Approximate values from a learned model for known or invented materials (not calculations).

crystal & theory & remark & result \\
\hline
junction between Y₀.₅Bi₀.₅Sc₀.₇₅Lu₀.₂₅O₃ and KTaₓNb₁₋ₓO₃ (x = 0.5), (001) orientation, at the in-plane lattice constant of NdGaO₃ & an ML model of a dielectric-dependent hybrid with spin–orbit coupling & this method failed a lab check & valence band step from KTa₀.₅Nb₀.₅O₃ to Y₀.₅Bi₀.₅Sc₀.₇₅Lu₀.₂₅O₃ 1.2 eV \\
junction between SrHfₓGe₁₋ₓO₃ (x = 0.25) and bismuth scandate, (001) orientation, at the in-plane lattice constant of La₀.₅Bi₀.₅In₀.₅Y₀.₅O₃ & an ML model of a dielectric-dependent hybrid with spin–orbit coupling & this method failed a lab check & valence band step from BiScO₃ to SrHf₀.₂₅Ge₀.₇₅O₃ -0.6 eV \\
LaSc0.5In0.5O3/KTa0.5Nb0.5O3 on KTaO3(001) & an ML model of a dielectric-dependent hybrid with spin–orbit coupling & this method failed a lab check & valence band step from KTa₀.₅Nb₀.₅O₃ to LaSc₀.₅In₀.₅O₃ 0.0 eV \\
Ca0.5Pb0.5TiO3/SrTiO3 on LSAT(001) & an ML model of a dielectric-dependent hybrid with spin–orbit coupling & this method failed a lab check & valence band step from SrTiO₃ to Ca₀.₅Pb₀.₅TiO₃ 1.3 eV \\
BaZr0.5Sn0.5O3/BaZrO3 on BiLaO3(001) & an ML model of a dielectric-dependent hybrid with spin–orbit coupling & this method failed a lab check & valence band step from BaZrO₃ to BaZr₀.₅Sn₀.₅O₃ -0.1 eV \\
junction between potassium niobate and YLuO₃, (001) orientation, at the in-plane lattice constant of Ba₀.₅Pb₀.₅GeO₃ & an ML model of a dielectric-dependent hybrid with spin–orbit coupling & this method failed a lab check & valence band step from YLuO₃ to KNbO₃ -0.4 eV \\
BiGaO3/AgTa0.25Nb0.75O3 on LaAl0.75Sc0.25O3(001) & an ML model of a dielectric-dependent hybrid with spin–orbit coupling & this method failed a lab check & valence band step from AgTa₀.₂₅Nb₀.₇₅O₃ to BiGaO₃ 0.0 eV \\
junction between strontium titanate and Sr₀.₅Pb₀.₅Hf₀.₇₅Ti₀.₂₅O₃, (001) orientation, at the in-plane lattice constant of Ba₀.₅Sr₀.₅TiO₃ & an ML model of a dielectric-dependent hybrid with spin–orbit coupling & this method failed a lab check & valence band step from Sr₀.₅Pb₀.₅Hf₀.₇₅Ti₀.₂₅O₃ to SrTiO₃ -0.7 eV \\
junction between BaₓCa₁₋ₓTiO₃ (x = 0.5) and potassium tantalate, (001) orientation, at the in-plane lattice constant of KTaO₃ & an ML model of a dielectric-dependent hybrid with spin–orbit coupling & this method failed a lab check & valence band step from KTaO₃ to Ba₀.₅Ca₀.₅TiO₃ 0.3 eV \\
junction between lead titanate and silver antimonate, (001) orientation, at the in-plane lattice constant of BiScO₃ & an ML model of a dielectric-dependent hybrid with spin–orbit coupling & this method failed a lab check & valence band step from AgSbO₃ to PbTiO₃ 0.4 eV \\
Y0.5Bi0.5ScO3/Ba0.5Sr0.5TiO3 on Sr0.5Ca0.5Zr0.5Ti0.5O3(001) & an ML model of a dielectric-dependent hybrid with spin–orbit coupling & this method failed a lab check & valence band step from Ba₀.₅Sr₀.₅TiO₃ to Y₀.₅Bi₀.₅ScO₃ 0.7 eV \\
junction between lanthanum scandate and lead metastannate, (001) orientation, at the in-plane lattice constant of Ba₀.₅Pb₀.₅TiO₃ & an ML model of a dielectric-dependent hybrid with spin–orbit coupling & this method failed a lab check & valence band step from PbSnO₃ to LaScO₃ -0.5 eV \\
junction between LaAlₓSc₁₋ₓO₃ (x = 0.75) and strontium stannate, (001) orientation, at the in-plane lattice constant of K₀.₅Na₀.₅TaO₃ & an ML model of a dielectric-dependent hybrid with spin–orbit coupling & this method failed a lab check & valence band step from SrSnO₃ to LaAl₀.₇₅Sc₀.₂₅O₃ 0.7 eV \\
β-Al1.25In0.5Ga0.25O3/β-Al1.5Ga0.5O3 on β-Al0.5In0.25Ga1.25O3(010) & an ML model of a dielectric-dependent hybrid with spin–orbit coupling & this method failed a lab check & valence band step from β-Al₁.₅Ga₀.₅O₃ to β-Al₁.₂₅In₀.₅Ga₀.₂₅O₃ 0.0 eV \\
junction between β-Al₁.₂₅In₀.₂₅Ga₀.₅O₃ and β-(AlₓGa₁₋ₓ)₂O₃ (x = 0.125), (001) orientation, at the in-plane lattice constant of β-Ga₂O₃ & an ML model of a dielectric-dependent hybrid with spin–orbit coupling & this method failed a lab check & valence band step from β-Al₀.₂₅Ga₁.₇₅O₃ to β-Al₁.₂₅In₀.₂₅Ga₀.₅O₃ -0.2 eV \\
junction between CaZrₓTi₁₋ₓO₃ (x = 0.75) and lead zirconate, (001) orientation, at the in-plane lattice constant of LaAl₀.₇₅In₀.₂₅O₃ & an ML model of a dielectric-dependent hybrid with spin–orbit coupling & this method failed a lab check & valence band step from PbZrO₃ to CaZr₀.₇₅Ti₀.₂₅O₃ -1.2 eV \\